Surrogate-model predictions

{"formula": "Li (110)/TaN-ended tungsten carbide-type TaN (10−11)", "xc": "ML-r2SCAN+rVV10", "remark": "this method has passed no lab check, and failed one on pairs that react", "work of separation [J/m²]": 2.34}
{"formula": "Ba (110)/TaC (001)", "xc": "ML-r2SCAN+rVV10", "remark": "this method has passed no lab check, and failed one on pairs that react", "work of separation [J/m²]": 1.35}
{"formula": "orthorhombic FeAl6 (001)/hexagonal Re (0001) interface", "xc": "ML-r2SCAN+rVV10", "work of separation [J/m²]": 4.36}
{"formula": "Ti (0001)/Al2SiO5 (001)", "xc": "ML-r2SCAN+rVV10", "remark": "this method failed a lab check: a work of adhesion's change between two substrates", "work of separation [J/m²]": 2.17}
{"formula": "rhombohedral NaScO2 (0001)/monoclinic Te2O5 (001) interface", "xc": "ML-r2SCAN+rVV10", "work of separation [J/m²]": 0.83}
{"formula": "NaCl-type ThP (100)/orthorhombic SrH2 (011) interface", "xc": "ML-r2SCAN+rVV10", "remark": "this method failed a lab check: work of separation", "work of separation [J/m²]": 1.01}
{"formula": "bcc Cr (110)/body-centered cubic Na (110) interface", "xc": "ML-r2SCAN+rVV10", "work of separation [J/m²]": 1.47}
{"formula": "Ce (111)/Al-ended V2AlC (0001)", "xc": "ML-r2SCAN+rVV10", "remark": "this method has passed no lab check, and failed one on pairs that react", "work of separation [J/m²]": 2.63}
{"formula": "tetragonal Ta2B (101)/trigonal SiTe2 (10-10) interface", "xc": "ML-r2SCAN+rVV10", "work of separation [J/m²]": 3.4}
{"formula": "tetragonal MoSi2 (101)/hexagonal La (0001) interface", "xc": "ML-r2SCAN+rVV10", "work of separation [J/m²]": 3.16}
{"formula": "hexagonal LaZn5 (10-10)/hexagonal PdTe (10-11) interface", "xc": "ML-r2SCAN+rVV10", "work of separation [J/m²]": 2.37}
{"formula": "P63/mmc Pm(0001) on P63/mmc Er(0001)", "xc": "ML-r2SCAN+rVV10", "work of separation [J/m²]": 2.25}
{"formula": "orthorhombic LaAsTe (101)/tetragonal Cu2CdSnS4 (001) interface", "xc": "ML-r2SCAN+rVV10", "work of separation [J/m²]": 0.51}
{"formula": "trigonal PtSe2 (0001)/cubic YSb (100) interface", "xc": "ML-r2SCAN+rVV10", "work of separation [J/m²]": 0.49}
{"formula": "orthorhombic Ag2BaSnSe4 (001)/M'-type GdTaO4 (010) interface", "xc": "ML-r2SCAN+rVV10", "work of separation [J/m²]": 0.52}
{"formula": "MgCu2-type YNi2 (100)/hexagonal Hf (10-10) interface", "xc": "ML-r2SCAN+rVV10", "work of separation [J/m²]": 3.65}
{"formula": "hexagonal Pr (0001)/trigonal Co2AlSi2 (0001) interface", "xc": "ML-r2SCAN+rVV10", "work of separation [J/m²]": 3.73}
{"formula": "face-centered cubic Al (110)/orthorhombic LaFeO3 (100) interface", "xc": "ML-r2SCAN+rVV10", "remark": "this method failed a lab check: work of separation", "work of separation [J/m²]": 1.83}
{"formula": "tetragonal Fe2B (001)/hexagonal NdGa2 (0001) interface", "xc": "ML-r2SCAN+rVV10", "work of separation [J/m²]": 3.54}
{"formula": "body-centered cubic K (111)/face-centered cubic Pt (110) interface", "xc": "ML-r2SCAN+rVV10", "work of separation [J/m²]": 2.06}
{"formula": "pyrite-type PdSb2 (100)/hexagonal Be (10-11) interface", "xc": "ML-r2SCAN+rVV10", "work of separation [J/m²]": 1.6}
{"formula": "cubic YB12 (111)/rhombohedral Bi (0001) interface", "xc": "ML-r2SCAN+rVV10", "work of separation [J/m²]": 1.09}
{"formula": "monoclinic NbSb2 (20-1)/hexagonal Li3P (0001) interface", "xc": "ML-r2SCAN+rVV10", "remark": "this method failed a lab check: work of separation", "work of separation [J/m²]": 0.62}
{"formula": "hexagonal YCu5 (0001)/B2 TmTl (111) interface", "xc": "ML-r2SCAN+rVV10", "work of separation [J/m²]": 2.64}